formula & method & remark & electron barrier [eV] \\
\hline
interface between Nb$_{2}$Se$_{3}$ and H-terminated diamond (001) & ML-r2SCAN with HSE06 band edges & this method failed a lab check & 4.8 \\
interface between Au$_{5}$Sn and InGaP$_{2}$ (110) & ML-r2SCAN with HSE06 band edges & this method failed a lab check & 1.1 \\
Nb3Sn on GaSb(001) & ML-r2SCAN with HSE06 band edges & this method failed a lab check & 0.5 \\
interface between NbGe$_{2}$ and Ge (111) & ML-r2SCAN with HSE06 band edges & this method failed a lab check & 0.6 \\
interface between NbNi$_{3}$ and 4H-SiC (000$\bar{1}$) & ML-r2SCAN with HSE06 band edges & this method failed a lab check & 1.3 \\
ZrCu5 on SiGe(001) & ML-r2SCAN with HSE06 band edges & this method failed a lab check & 0.4 \\
interface between TiAl and Si (001), with W segregated at the interface & ML-r2SCAN with HSE06 band edges & this method failed a lab check & 0.3 \\
interface between ScGe and CdZnTe$_{2}$ (110) & ML-r2SCAN with HSE06 band edges & this method failed a lab check & 0.4 \\
interface between Zn and ZnO (10$\bar{1}$0) & ML-r2SCAN with HSE06 band edges & this method failed a lab check & -0.1 \\
interface between LaC$_{2}$ and Si (111) & ML-r2SCAN with HSE06 band edges & this method failed a lab check & 0.4 \\
MoNi4 on Si(110), with segregated Hf & ML-r2SCAN with HSE06 band edges & this method failed a lab check & 0.5 \\
TiOs on c-BN(001) & ML-r2SCAN with HSE06 band edges & this method failed a lab check & 3.3 \\
interface between ZrGa and AlAs (110) & ML-r2SCAN with HSE06 band edges & this method failed a lab check & 0.7 \\
interface between Ta$_{2}$Co and AlGaAs$_{2}$ (001) & ML-r2SCAN with HSE06 band edges & this method failed a lab check & 1.0 \\
interface between LaB$_{6}$ and InGaAs$_{2}$ (001) & ML-r2SCAN with HSE06 band edges & this method failed a lab check & -0.2 \\
interface between Zr$_{2}$Pd and H-terminated diamond (111) & ML-r2SCAN with HSE06 band edges & this method failed a lab check & 4.3 \\